Estimated by a model fitted to DFT

P63/mmc Cr2AlC(0001) on P21/c HfO2(10-1) | ML-predicted r2SCAN+rVV10 (remark: this method failed a lab check: work of separation) | work of separation 2.01 J/m²
Cmcm NiB(110) on Pm-3m Pd3Sn(110) | ML-predicted r2SCAN+rVV10 | work of separation 4.39 J/m²
tetragonal BaTiO3(210) deposited on rhombohedral La2GeI2(0001) | ML-predicted r2SCAN+rVV10 | work of separation 0.36 J/m²
rhombohedral CuAlO2(11-20) deposited on cubic Xe(111) | ML-predicted r2SCAN+rVV10 | work of separation 0.24 J/m²
hexagonal LaCu2(10-10) deposited on cubic CsBr(110) | ML-predicted r2SCAN+rVV10 (remark: this method failed a lab check: work of separation) | work of separation 0.51 J/m²
tetragonal Pt2Si(112) deposited on orthorhombic Pd3S(110) | ML-predicted r2SCAN+rVV10 | work of separation 2.82 J/m²
orthorhombic Ge2ON2(110) deposited on hexagonal InN(10-10) | ML-predicted r2SCAN+rVV10 | work of separation 2.01 J/m²
orthorhombic Bi2SiO5(100) deposited on cubic CdF2(110) | ML-predicted r2SCAN+rVV10 | work of separation 1.26 J/m²
Pm-3m NbRh3(100) on Pm-3m KZnF3(100) | ML-predicted r2SCAN+rVV10 (remark: this method failed a lab check: work of separation) | work of separation 1.75 J/m²
P63mc CdSe(11-20) on Fm-3m Cs2ZrCl6(100) | ML-predicted r2SCAN+rVV10 | work of separation 0.21 J/m²
Pm-3m TbMg(111) on R-3 In6WO12(0001) | ML-predicted r2SCAN+rVV10 (remark: this method failed a lab check: work of separation) | work of separation 2.96 J/m²
Fm-3m Pb(100) on Fd-3m HfW2(111) | ML-predicted r2SCAN+rVV10 | work of separation 2.84 J/m²